Surrogate-model predictions

formula  symmetry  system  functional  remark  result
wurtzite ZnO  -  Sb_Zn substitutional defect paired with In occupying one Zn site at nearest-neighbour distance  estimated HSE06  -  reaction energy gain for In_Zn(+1) + Sb_Zn(+3) → In_Zn–Sb_Zn(+4) -1.34 eV
zinc-blende SiGe  F-43m  O in place of one Ge atom paired with O replacing a Si atom, an ordered alloy  surrogate HSE06  -  defect-pair binding energy for O_Ge(0) + O_Si(0) → O_Ge–O_Si(0) 2.37 eV
monoclinic HfO2  -  nearest-neighbor pair of S replacing an O atom and I substituting for O  ML-estimated HSE06  -  binding energy of the +7 complex -0.52 eV
3C-SiC  F-43m  nearest-neighbour pair of one Ca atom in place of a host Si atom and substitutional Nb on the Si site  estimated HSE06  -  binding energy with pair and constituents neutral 1.95 eV
rutile SnO2  -  Mo_Sn substitutional defect with the Si-on-Sn substitution as its nearest neighbour  ML-HSE06  -  binding energy (positive if they attract) (Mo_Sn(+1) + Si_Sn(0) → Mo_Sn–Si_Sn(+1)) 0.23 eV
θ-Al2O3  -  complex of substitutional Ti on the Al sublattice and a Ni atom at an interstitial site  estimated HSE06  shallow levels aren't counted  0/-1 level relative to the VBM 5.58 eV
β-Ga2O3  -  substitutional Mn on the Ga sublattice diffusing with a Ga vacancy, q = +1  ML-predicted r2SCAN  -  activation energy for migration 2.64 eV
C  Fd-3m  N_i defect in the first coordination shell of an extra F atom between lattice sites  surrogate HSE06  shallow levels aren't counted  transition level below conduction band (0/-1) 2.27 eV